Properties predicted by machine learning for possibly hypothetical materials (not simulated directly).

orthorhombic YCoAl3 (No. 62) by ML-r²SCAN → product of resistivity and electron mean free path along the least favourable axis 45.3 ×10⁻¹⁶ Ω m²